1. Ca<sub>2</sub>ZrPdSn<sub>4</sub> [P4mm]: ML-r2SCAN incompressibility 62 GPa